formula & space group & system & functional & formation enthalpy [eV] \\
\hline
Fe$_{4}$CeAs$_{12}$ & Pmmm & neutral Ce vacancy, Ce-rich & ML-r2SCAN meta-GGA & 4.63 \\
rhombohedral Na$_{2}$GeTeO$_{6}$ & R3 & V$_{\mathrm{O}}^{0}$, O-rich growth conditions & ML-HSE06 hybrid DFT & 2.81 \\